These calculated values have been blurred a little, so none is exact

Q: What does approximate HSE06 give for a pair made of zirconium-site aluminum and zirconium-site germanium (AlZr–GeZr) in monoclinic zirconium(IV) oxide (P2_1/c) (remark: the host may rearrange around Al_Zr–Ge_Zr(+1); the host may rearrange around Al_Zr–Ge_Zr(+2))?
A: The (2+/1+) defect level above the top of the valence band is 0.04 eV.

Q: What does approximate HSE06 give for a pair made of oxygen-site nitrogen and germanium-site silicon (NO–SiGe) in α-quartz germanium(IV) oxide?
A: The (1+/0) defect level above the top of the valence band is 1.47 eV.

Task: estimate the approximate HSE06 result for a pair made of carbon-site boron and a hydrogen interstitial (B_C–H_i) in 4H-carborundum (remark: at or just beyond a band edge in HSE06).
Answer: (1+/0) defect level above the top of the valence band -0.71 eV

Task: estimate the approximate HSE06 result for a pair made of aluminum-site calcium and oxygen-site fluorine (CaAl–FO) in α-aluminum(III) oxide.
Answer: (1+/0) defect level above the top of the valence band 0.22 eV